Neural-network predictions for real and hypothetical materials:

## a-SiO2/a-HfO2 (oxide layer: 75% Ho + 25% Mg)
ML-r²SCAN results
remark: a learned potential made the glass; this method failed a lab check; the HfO2 is largely crystalline
ΔVth: -0.35 V

## Ba4Lu2Zr3MnH2O14 (Fd-3)
ML-r²SCAN results
shear elastic modulus: 85 GPa

## ω-hafnium, isolated Si solute atom
ML-r²SCAN results
enthalpy of solution from the pure element: -0.6 eV

## Ca4N4Ti(110) slab (P-1)
ML-r²SCAN results
γ_surf: 1.2 J m⁻²

## monolayer HfS2 on Ti3C2Cl2
ML-r2SCAN+rVV10 with HSE06 band edges results
remark: this method failed a lab check
Schottky barrier Φn: 0.2 eV

## interface between Sn(100) and rutile-structured IrO2(110)
ML-r2SCAN+rVV10 results
remark: this method failed a lab check
interfacial cleavage energy: 2.3 J m⁻²

## RhScTi(001) slab (P4/nmm)
ML-r²SCAN results
work function: 3.0 eV

## amorphous 83.5Al2O3-9.2ZrO2-7.3SiO2 (mol%)
ML-r²SCAN results
remark: a learned potential made the glass
static k value: 9